tetragonal Pt$_4$Rh$_5$ [I4/mmm, no. 139] by ML-r2SCAN meta-GGA => plasma frequency 7.47 eV
NiHg2Bi3 [P63/mmc] by ML-r2SCAN meta-GGA => formation energy 0.10 eV per atom